# Surrogate-model predictions for possibly hypothetical materials

crystal & symmetry & system & functional & remark & result \\
\hline
platinum(II) sulfide (PtS) & No. 131 & Ni replacing Pt (NiPt), growth conditions most conducive to defect formation & ML-r2SCAN with HSE06 band edges & further charges may be stable & formation energy with Fermi level in mid gap 0.11 eV \\
calcium zinc tungsten nitride (CaZn₂WN₄) & No. 61 & O replacing N (ON) & an ML model of the study of a defect (r2SCAN, against HSE06's band edges) & further charges may be stable & defect's formation energy in mid-gap, under the growth that favours it 0.82 eV \\
ZnO & F-43m & Cu on Zn's site & an ML model of the study of a defect (r2SCAN, against HSE06's band edges) & further charges may be stable & defect's formation energy in mid-gap, under the growth that favours it 0.83 eV \\
Ag₂SnTeSe₂ & No. 36 & Sb replacing Sn (SbSn), growth conditions most conducive to defect formation & ML-r2SCAN+rVV10 with HSE06 band edges & further charges may be stable & formation energy with Fermi level in mid gap 0.56 eV \\